Compound & Symmetry & Case & Functional & WF [eV] \\
\hline
Ru3Ti2Ge & #65 & (100) surface & ML-r²SCAN & 4.5 \\
PtPd7Fe4 & #2 & (1-20) surface & ML-r²SCAN & 4.8 \\
Mn6Cu6La & #71 & (010) surface & ML-r²SCAN & 3.7 \\
Mg20Pd10W3Si6 & #139 & (001) surface & ML-r²SCAN & 3.5 \\
MoNi9V2Ti3 & #221 & (221) surface & ML-r²SCAN & 4.3 \\
Pd8Au2Ge & P4/mmm & (100) surface & ML-r²SCAN & 4.9 \\
Al8Pd3La3 & #71 & (001) surface & ML-r²SCAN & 3.4 \\
Tc7Nb6Ge & #148 & (8-3-52) surface & ML-r²SCAN & 4.1 \\